Sr₂ScTa₅Cd₆O₂₂ in P2₁, #4, neutral missing O atom (v(O)), O-rich by ML-r²SCAN => defect formation enthalpy ΔH_f 4.65 eV
CaAu₁₁Sn in C2/m, #12, neutral missing Ca atom (v(Ca)), Ca-rich by ML-r²SCAN => defect formation enthalpy ΔH_f 3.38 eV
O₃TiN₄ in Pm3̄m, #221, neutral missing N atom (v(N)), N-rich by ML-r²SCAN => defect formation enthalpy ΔH_f -0.34 eV
BaMg₂Ni₉ in R3̄m, #166, neutral missing Mg atom (v(Mg)), Mg-rich by ML-r²SCAN => defect formation enthalpy ΔH_f 2.24 eV
B₁₀O₉N₄ in P6̄, #174, neutral missing B atom (v(B)), B-rich by ML-r²SCAN => defect formation enthalpy ΔH_f 8.87 eV
Zr6ON in R32, neutral Zr vacancy, Zr-rich by ML-r²SCAN => defect formation enthalpy ΔH_f 3.06 eV
LiRaCuF₆ in P312, #149, neutral missing F atom (v(F)), F-rich by ML-r²SCAN => defect formation enthalpy ΔH_f 2.29 eV
RaPbTeO₆ in P312, #149, neutral missing Ra atom (v(Ra)), Ra-rich by ML-r²SCAN => defect formation enthalpy ΔH_f 11.75 eV